* lutetium tungsten oxide LuW2O8 (P2_1/m): ML-r²SCAN+rVV10 density of states at the Fermi level 0.25 per eV per atom
* Be2(ScO3)I (R32): ML-DFT (r2SCAN) predicted smallest same-k valence-to-conduction gap with SOC 3.3 eV